amorphous Si83Ba10Y7 oxide | ML-r2SCAN+rVV10 (remark: a learned potential made the glass) | energy of formation from the elements -3.08 eV atom⁻¹
scandium-titanium amorphous alloy (88 at.% Sc and 12 at.% Ti, 2.564 g/cc) | ML-r2SCAN+rVV10 (remark: a learned potential made the glass) | energy of formation from the elements 0.24 eV atom⁻¹
a-Si11.3Ga10.9Al7.9B7.5O62.3 | ML-r2SCAN+rVV10 (remark: a learned potential made the glass) | energy of formation from the elements -2.61 eV atom⁻¹
amorphous Zr77Ta23 | ML-DFT-r2SCAN (remark: a learned potential made the glass) | energy of formation from the elements 0.17 eV atom⁻¹
amorphous Ge13Te33Ga54 | ML-r2SCAN+rVV10 (remark: a learned potential made the glass) | energy of formation from the elements -0.13 eV atom⁻¹
amorphous Ti68Ta28Ge4 oxide | ML-r2SCAN+rVV10 (remark: a learned potential made the glass) | energy of formation from the elements -3.14 eV atom⁻¹
a-Al25.6Si6.8Zr5.3O62.4 | ML-r2SCAN+rVV10 (remark: a learned potential made the glass) | energy of formation from the elements -3.23 eV atom⁻¹
amorphous gallium-nitrogen (79 at.% Ga and 21 at.% N, 2.373 g/cc) | ML-r2SCAN+rVV10 (remark: a learned potential made the glass) | energy of formation from the elements -0.05 eV atom⁻¹
amorphous B86Si14 oxide | ML-r2SCAN+rVV10 (remark: a learned potential made the glass) | energy of formation from the elements -2.61 eV atom⁻¹
amorphous Hf38Si34La18Al10 oxide | ML-r2SCAN+rVV10 (remark: a learned potential made the glass) | energy of formation from the elements -3.43 eV atom⁻¹
amorphous Sb79Mg21 oxide | ML-r2SCAN+rVV10 (remark: a learned potential made the glass) | energy of formation from the elements -1.73 eV atom⁻¹
amorphous germanium-arsenic-tellurium (45 at.% Ge, 16 at.% As and 39 at.% Te) | ML-r2SCAN+rVV10 (remark: a learned potential made the glass) | energy of formation from the elements 0.08 eV atom⁻¹
amorphous zirconium-selenium (31 at.% Zr and 69 at.% Se) | ML-r2SCAN+rVV10 (remark: a learned potential made the glass) | energy of formation from the elements -1.22 eV atom⁻¹
amorphous H27Ni32Al24N17 at 2.820 g/cm³ | ML-r2SCAN+rVV10 (remark: a learned potential made the glass) | energy of formation from the elements -0.22 eV atom⁻¹
a-Hf15.1Ti14.1Nb3.6O67.3 | ML-r2SCAN+rVV10 (remark: a learned potential made the glass) | energy of formation from the elements -3.45 eV atom⁻¹
a-SiB1.222C8.889 (2.232 g/cc) | ML-r2SCAN+rVV10 (remark: a learned potential made the glass) | energy of formation from the elements 0.53 eV atom⁻¹